Surrogate-model predictions

| formula | functional | separation work [J m⁻²] |
|---|---|---|
| Zr3Al3C5 (0001) covered by V3B4 (001) | ML-r2SCAN+rVV10 | 3.76 |